Neural-network predictions for real and hypothetical materials (not simulated directly)

Ti2CCl2/1L-PtS2 junction
functional: ML-r²SCAN+rVV10 with HSE06 band edges
remark: this method failed a lab check
Schottky barrier height for electrons: 0.5 eV

Zn(10-10)/1L-WSSe (S side down) junction
functional: ML-r²SCAN+rVV10 with HSE06 band edges
remark: this method failed a lab check
Schottky barrier height for electrons: 0.5 eV